Machine-learning estimates, not calculations

Compound  Space group  System  Functional  Remark  Result
zinc-blende ZnSe  -  F_Se substitutional defect in the first coordination shell of P substituting for Se  estimated HSE06  -  binding energy (positive if they attract) (F_Se(+1) + P_Se(-1) → F_Se–P_Se(0)) 0.57 eV
bixbyite In2O3  Ia-3  Br_O-Na_i pair  estimated HSE06  -  binding energy (Fermi level at the conduction band's bottom) -0.23 eV
WSe2  P63/mmc  As on interstitial sites [0], bulk 2H  ML-r2SCAN  -  migration barrier 0.9 eV
CoSi2  -  Bi_Co–V_Co pair, fluorite-type  estimated r2SCAN  -  hopping barrier for long-range diffusion 3.17 eV
diamond cubic Si  -  Al_Si-V_Si pair  surrogate HSE06  -  binding energy with the Fermi level at the valence band's top 1.73 eV
bixbyite Y2O3  -  Ca_Y-Ga_Y complex  ML-estimated HSE06  shallow levels aren't counted  location of ε(-1/-3) above the valence band edge 5.3 eV
wurtzite BeO  -  interstitial S atoms carrying total charge 0  surrogate r2SCAN  -  kinetic barrier to long-range diffusion 1.51 eV
HfZrO4  Pc  diffusing Cu interstitials [0], ordered ferroelectric  ML-predicted r2SCAN  -  energy barrier for diffusion (excluding formation) 1.2 eV
HfO2  Pca21  mobile interstitial Mn in the +2 charge state, polar orthorhombic  ML-predicted r2SCAN  -  hopping barrier for long-range diffusion 2.83 eV
wurtzite GaN  P63mc  Li_Ga-N_i pair  ML-predicted HSE06  -  binding energy evaluated at the valence band's top 3.63 eV
Au  Fm-3m  Sr_Au bound to a nearest-neighbour Au vacancy, fcc  ML-r2SCAN  -  energy barrier for diffusion (excluding formation) 1.55 eV
α-quartz SiO2  -  one Be atom in place of a host Si atom directly beside the Cu-on-Si substitution  surrogate HSE06  shallow levels aren't counted  E(+1/0) − E_VBM 0.23 eV
rutile GeO2  -  N_O-S_O complex  ML-estimated HSE06  -  charge-conserving binding energy for N_O(0) + S_O(+1) → N_O–S_O(+1) 1.18 eV
germanium  -  -1 state of diffusing Sb interstitials  estimated HSE06  -  migration enthalpy 0.93 eV
4H-SiC  -  B_Si-O_Si pair  ML-estimated HSE06  shallow levels aren't counted  transition level below conduction band (+1/0) 1.94 eV
BN  F-43m  nearest-neighbour pair of Cl substituting for N and As occupying one N site  ML-estimated HSE06  -  binding energy (positive if they attract) (As_N(0) + Cl_N(0) → As_N–Cl_N(0)) 0.39 eV